| formula | symmetry | method | rigidity modulus [GPa] |
|---|---|---|---|
| MgSrWO₅ | R32, #155 | ML-r²SCAN | 54 |